Surrogate-model predictions

At the surrogate HSE06 level, the nearest-neighbour configuration of Li at an interstitial site and Li at an interstitial site in sinoite (Si2N2O) (remark: shallow levels aren't counted) shows a transition level above valence band (+2/0) of 3.8 eV.

At the estimated HSE06 level, Br on O's site next to C on Al's site in rhombohedral LaAlO3 (remark: shallow levels aren't counted) shows a thermodynamic charge transition level (+6/+4) from the valence band of 0.14 eV.

According to ML-predicted HSE06, Al on Ga's site next to Si on N's site in wurtzite GaN (remark: shallow levels aren't counted) has a transition level above valence band (0/-1) of 1.51 eV.

At the estimated HSE06 level, the Al_Zr-Sr_Hf pair in HfZrO4 [Pc] (an ordered alloy) (remark: shallow levels aren't counted) shows a ε(+1/0) referenced to the valence band edge of 0.73 eV.

According to ML-estimated HSE06, an interstitial Co atom directly beside one Ag atom in place of a host Al atom in zinc-blende AlAs (remark: shallow levels aren't counted) has a transition level above valence band (+1/0) of 0.23 eV.

According to ML-estimated HSE06, a single S atom replacing O with the P-on-Sn substitution as its nearest neighbour in α-SnO [P4/nmm] (remark: shallow levels aren't counted) has a transition level above valence band (+1/-1) of 0.49 eV.

According to estimated HSE06, one Mo atom in place of a host Ga atom adjacent to one Se atom in place of a host As atom in zinc-blende GaAs (remark: shallow levels aren't counted) has a +2/+1 level relative to the VBM of 0.34 eV.

According to ML-estimated HSE06, Cl on O's site next to interstitial O in hexagonal La2O3 [P-3m1] (remark: shallow levels aren't counted) has a ε(+3/+1) above the valence band maximum of 0.84 eV.

At the ML-predicted HSE06 level, Ba at a site normally held by Hf immediately neighbouring substitutional Hf on the O site in monoclinic HfO2 (remark: shallow levels aren't counted) shows a transition level for +2/0 relative to the VBM of 3.68 eV.

At the ML-predicted HSE06 level, substitutional Cd on the In site as a nearest neighbour of interstitial O in bixbyite In2O3 (remark: shallow levels aren't counted) shows a position of the 0/-1 level above the VBM of 1.72 eV.

According to estimated HSE06, Sn occupying one Si site and the N vacancy side by side in beta-Si3N4 (remark: shallow levels aren't counted) has a transition level above valence band (+3/+1) of 0.14 eV.

At the estimated HSE06 level, the Lu_Ca-H_i pair in fluorite CaF2 (remark: shallow levels aren't counted) shows a thermodynamic charge transition level (+2/0) from the valence band of 5.3 eV.

According to ML-HSE06, one Al atom in place of a host Si atom directly beside Sb on the C sublattice in 4H-SiC (remark: shallow levels aren't counted) has a transition level above valence band (+1/0) of 0.67 eV.

According to ML-HSE06, Re occupying one In site next to the P-on-In substitution in InGaZnO4 [P2/m] (an ordered alloy) (remark: shallow levels aren't counted) has a location of ε(+6/+5) above the valence band edge of 0.88 eV.

According to estimated HSE06, the nearest-neighbour configuration of an interstitial C atom and Ga at a site normally held by C in C [Fd-3m] (remark: shallow levels aren't counted) has a thermodynamic -1/-2 level above the valence band of 4.3 eV.

According to estimated HSE06, a complex of substitutional Cd on the Zr sublattice and an extra, interstitial F atom in zircon, ZrSiO4 (remark: shallow levels aren't counted) has a 0/-1 level, VBM-referenced of 0.77 eV.

According to ML-estimated HSE06, a Mn interstitial beside Zn replacing an Y atom in bixbyite Y2O3 (remark: shallow levels aren't counted) has a transition level above valence band (+3/+2) of 0.94 eV.

At the surrogate HSE06 level, the Ge_B-S_N complex in cubic BN (remark: shallow levels aren't counted) shows a +2/0 level relative to the VBM of 3.98 eV.

At the ML-HSE06 level, Be on Si's site next to Sn on Si's site in quartz (SiO2) [P3221] (remark: shallow levels aren't counted) shows a thermodynamic charge transition level (0/-1) from the valence band of 2.45 eV.

According to ML-predicted HSE06, an extra C atom between lattice sites directly beside Si at a site normally held by Sn in rutile SnO2 (remark: shallow levels aren't counted) has a transition level above valence band (+4/+2) of 1.64 eV.

According to estimated HSE06, a complex of Ge in place of one Si atom and a missing Si atom in silicon (remark: shallow levels aren't counted) has a -1/-2 ionization level above the VBM of 1.04 eV.

At the estimated HSE06 level, F on Te's site next to Sn on Cd's site in zinc-blende CdTe (remark: shallow levels aren't counted) shows a transition level above valence band (+3/+1) of 0.32 eV.

According to ML-HSE06, Ag occupying one B site immediately neighbouring one F atom in place of a host As atom in zinc-blende BAs (remark: shallow levels aren't counted) has a thermodynamic charge transition level (+1/0) from the valence band of 0.23 eV.

According to ML-predicted HSE06, Be in place of one Zr atom paired with a H interstitial in monoclinic ZrO2 (remark: shallow levels aren't counted) has a ε(+1/-1) referenced to the valence band edge of 1.19 eV.